Surrogate-model predictions

## NbRu(111) on a Sr4P2O(101) substrate
ML-estimated r²SCAN+rVV10 results
remark: this method failed a lab check: work of separation
interface separation energy: 2.08 J m-2

## SrSi6N8(010) on a BaSb2O6(10-11) substrate
ML-estimated r²SCAN+rVV10 results
interface separation energy: 1.6 J m-2

## CaBr2(110) on a TeO2(101) substrate
ML-estimated r²SCAN+rVV10 results
interface separation energy: 0.26 J m-2

## Pm-3n W(110) on C2221 Y3TaO7(100)
ML-estimated r²SCAN+rVV10 results
remark: this method failed a lab check: work of separation
interface separation energy: 2.53 J m-2

## Ca(110) on a Ta2C(01-11) substrate
ML-estimated r²SCAN+rVV10 results
interface separation energy: 1.88 J m-2

## CaSnF6(01-12) on a CaPdF6(01-12) substrate
ML-estimated r²SCAN+rVV10 results
interface separation energy: 0.94 J m-2

## hexagonal La(0001) on a LiPd(10-10) substrate
ML-estimated r²SCAN+rVV10 results
interface separation energy: 3.08 J m-2

## Cd(10-10) on a Nb3B2(111) substrate
ML-estimated r²SCAN+rVV10 results
interface separation energy: 2.57 J m-2

## Ga(010)/TiN(110) stack
ML-estimated r²SCAN+rVV10 results
remark: this method has passed no lab check, and failed one on pairs that react
work of interfacial separation per unit area: 2.27 J m-2

## PrHg(111) on a Mg2V2O7(001) substrate
ML-estimated r²SCAN+rVV10 results
remark: this method failed a lab check: work of separation
interface separation energy: 1.45 J m-2

## Fm-3m NaBr(110) on Cc Cu2SiS3(010)
ML-estimated r²SCAN+rVV10 results
interface separation energy: 0.32 J m-2

## TmAu(100) on a Hf3Si2(100) substrate
ML-estimated r²SCAN+rVV10 results
interface separation energy: 3.51 J m-2

## InBi(001) on a LuPd(110) substrate
ML-estimated r²SCAN+rVV10 results
interface separation energy: 1.37 J m-2

## Pm-3m Cu3Au(100) on I41/a SrWO4(001)
ML-estimated r²SCAN+rVV10 results
remark: this method failed a lab check: work of separation
interface separation energy: 0.86 J m-2

## TiN(100) on a ScPt3(110) substrate
ML-estimated r²SCAN+rVV10 results
interface separation energy: 2.56 J m-2

## Fm-3m Rb2SnCl6(110) on Fm-3m Cs2PtCl6(110)
ML-estimated r²SCAN+rVV10 results
interface separation energy: 0.38 J m-2